| Crystal | Method | Remark | Result |
|---|---|---|---|
| GaN/In₀.₁₂₅Al₀.₂₅Ga₀.₆₂₅N on GaN(0001) | ML-HSE06+SOC | this method failed a lab check | hole barrier from GaN into In₀.₁₂₅Al₀.₂₅Ga₀.₆₂₅N 0.01 eV |
| Ge₀.₁₅₆₂₅Si₀.₈₄₃₇₅/Ge₀.₆₈₇₅Si₀.₃₁₂₅ on Si(001) | ML-HSE06+SOC | this method failed a lab check | hole barrier from Si₀.₈₄₃₇₅Ge₀.₁₅₆₂₅ into Si₀.₃₁₂₅Ge₀.₆₈₇₅ -0.56 eV |
| In0.625Ga0.375As0.6875P0.3125/In0.625Ga0.375P on In0.482Al0.518As(001) | ML-HSE06+SOC | this method failed a lab check | hole barrier from In₀.₆₂₅Ga₀.₃₇₅As₀.₆₈₇₅P₀.₃₁₂₅ into In₀.₆₂₅Ga₀.₃₇₅P 0.21 eV |
| InP/CdTe₀.₁₈₇₅S₀.₈₁₂₅ on GaAs(001) | ML-HSE06+SOC | this method failed a lab check | hole barrier from InP into CdS₀.₈₁₂₅Te₀.₁₈₇₅ 0.33 eV |
| Ge₀.₉₀₆₂₅Si₀.₀₉₃₇₅/Al₀.₃₁₂₅In₀.₆₈₇₅P on GaAs(110) | ML-HSE06+SOC | this method failed a lab check | hole barrier from Si₀.₀₉₃₇₅Ge₀.₉₀₆₂₅ into In₀.₆₈₇₅Al₀.₃₁₂₅P 1.02 eV |
| Si0.09375Ge0.90625/Sn on Si0.03Ge0.97(001) | ML-HSE06+SOC | this method failed a lab check | hole barrier from Si₀.₀₉₃₇₅Ge₀.₉₀₆₂₅ into Sn -0.16 eV |
| In0.8125Ga0.1875As0.875Sb0.125/Zn0.875Mg0.125Te on GaSb(001) | ML-HSE06+SOC | this method failed a lab check | hole barrier from In₀.₈₁₂₅Ga₀.₁₈₇₅As₀.₈₇₅Sb₀.₁₂₅ into Zn₀.₈₇₅Mg₀.₁₂₅Te 0.32 eV |
| Ge₀.₅₃₁₂₅Si₀.₄₆₈₇₅/Ge on GaAs(001) | ML-HSE06+SOC | this method failed a lab check | hole barrier from Si₀.₄₆₈₇₅Ge₀.₅₃₁₂₅ into Ge -0.33 eV |
| AlN/Al₀.₈₁₂₅In₀.₁₈₇₅N on AlN(0001) | ML-HSE06+SOC | this method failed a lab check | hole barrier from AlN into In₀.₁₈₇₅Al₀.₈₁₂₅N -0.53 eV |
| GaSb₀.₃₇₅P₀.₆₂₅/Al₀.₃₇₅Ga₀.₆₂₅As₀.₅P₀.₅ on GaAs(001) | ML-HSE06+SOC | this method failed a lab check | hole barrier from GaP₀.₆₂₅Sb₀.₃₇₅ into Al₀.₃₇₅Ga₀.₆₂₅As₀.₅P₀.₅ 0.66 eV |
| Al0.875Ga0.125N/In0.1875Al0.5Ga0.3125N on Al0.4375Ga0.5625N(0001) | ML-HSE06+SOC | this method failed a lab check | hole barrier from Al₀.₈₇₅Ga₀.₁₂₅N into In₀.₁₈₇₅Al₀.₅Ga₀.₃₁₂₅N -0.51 eV |
| Mg₀.₉₃₇₅Hg₀.₀₆₂₅S/Ge₀.₃₇₅Si₀.₆₂₅ on GaAs(110) | ML-HSE06+SOC | this method failed a lab check | hole barrier from Hg₀.₀₆₂₅Mg₀.₉₃₇₅S into Si₀.₆₂₅Ge₀.₃₇₅ -2.27 eV |
| In₀.₃₁₂₅Al₀.₆₈₇₅As₀.₃₁₂₅P₀.₆₈₇₅/Al₀.₃₇₅Ga₀.₆₂₅As₀.₇₅P₀.₂₅ on GaAs(001) | ML-HSE06+SOC | this method failed a lab check | hole barrier from In₀.₃₁₂₅Al₀.₆₈₇₅As₀.₃₁₂₅P₀.₆₈₇₅ into Al₀.₃₇₅Ga₀.₆₂₅As₀.₇₅P₀.₂₅ -0.37 eV |
| Ge/Mg₀.₅Hg₀.₅S on Ge(110) | ML-HSE06+SOC | this method failed a lab check | hole barrier from Ge into Hg₀.₅Mg₀.₅S 1.80 eV |
| Zn₀.₈₁₂₅Mg₀.₁₈₇₅O/Zn₀.₇₅Cd₀.₂₅O on GaN(0001) | ML-HSE06+SOC | this method failed a lab check | hole barrier from Mg₀.₁₈₇₅Zn₀.₈₁₂₅O into Cd₀.₂₅Zn₀.₇₅O -0.24 eV |
| AlAs/In0.1875Al0.8125As on GaAs(001) | ML-HSE06+SOC | this method failed a lab check | hole barrier from AlAs into In₀.₁₈₇₅Al₀.₈₁₂₅As -0.19 eV |